These calculated values have been blurred a little, so none is exact.

The entry for Cl_i at the Si0.75Ge0.25/Si(001) heterointerface (impurity sheet density 0.84×10¹⁴ cm⁻²) (remark: the alloy is an ordered stand-in) records the approximate r²SCAN E_seg (from bulk Si) as -0.1 eV.
The approximate r²SCAN functional places the E_seg (relative to bulk Al0.25Ga0.75N) for the Al0.25Ga0.75N/GaN(0001) heterojunction with an interfacial F interstitial (impurity sheet density 0.95×10¹⁴ cm⁻²) at about -0.05 eV.
For N substituting for As or P at the In0.5Ga0.5As/InP(001) interface (impurity sheet density 1.43×10¹⁴ cm⁻²), the E_seg (relative to bulk InP) expected from approximate r²SCAN is about -0.02 eV.
Note on O_i at the Si0.5Ge0.5/Si(111) heterointerface (impurity sheet density 1.95×10¹⁴ cm⁻²) (remark: the alloy is an ordered stand-in): E_seg (from bulk Si) with approximate HSE is about -0.33 eV.
Approximate HSE | substitutional C on Ge or Si sites at the Si0.5Ge0.5/Si(110) interface (impurity sheet density 1.19×10¹⁴ cm⁻²) (remark: the alloy is an ordered stand-in) | E_seg (from bulk Si) | about -0.03 eV
Approximate HSE predicts the E_seg (relative to bulk Si0.5Ge0.5) for substitutional C on Ge or Si sites at the Si0.5Ge0.5/Si(111) interface (impurity sheet density 1.95×10¹⁴ cm⁻²) (remark: the alloy is an ordered stand-in) to be -0.16 eV.
For a system consisting of arsenic substituted for nitrogen at the interface of Al0.25Ga0.75N grown on GaN(0001) (impurity sheet density 2.85×10¹⁴ cm⁻²), the approximate r²SCAN E_seg (relative to bulk Al0.25Ga0.75N) is about -0.31 eV.
With the approximate r²SCAN functional, the E_seg (relative to bulk GaAs) for Zn substituting for Al or Ga at the Al0.5Ga0.5As/GaAs(001) interface (impurity sheet density 0.78×10¹⁴ cm⁻²) works out to about 0.04 eV.
